Machine-learning estimates for known or invented materials:

- LaTi4In5AgMo3 in Pmmm: ML-r2SCAN plasma frequency 2.55 eV
- PtSe in P4/nmm: ML-r2SCAN+D4, from the Fermi surface mean plasma frequency 3.63 eV
- Ge8Mn3N8 in C2/m: ML-r2SCAN plasma frequency 2.03 eV
- LiYGa<sub>4</sub> in R-3m: ML-r2SCAN plasma frequency 3.18 eV
- Zr<sub>5</sub>SiSb<sub>3</sub> in P6<sub>3</sub>/mcm: ML-r2SCAN plasma frequency 2.55 eV
- Ti<sub>6</sub>Nb<sub>3</sub>Pd in P2<sub>1</sub>/m: ML-r2SCAN plasma frequency 2.17 eV
- Co2Ga5 in P63/mmc: ML-r2SCAN plasma frequency 2.32 eV
- La<sub>3</sub>O<sub>2</sub> in I4<sub>1</sub>md: ML-r2SCAN+rVV10 plasma frequency 2.15 eV
- AgGa<sub>3</sub>Pt in P6<sub>3</sub>mc: ML-r2SCAN plasma frequency 5.71 eV
- Sc<sub>2</sub>MnPd<sub>5</sub> in Pbam: ML-r2SCAN plasma frequency 3.29 eV
- V<sub>6</sub>Mo<sub>5</sub>Co in Immm: ML-r2SCAN plasma frequency 5.00 eV
- Zr<sub>3</sub>TiN<sub>2</sub> in P3m1: ML-r2SCAN plasma frequency 2.83 eV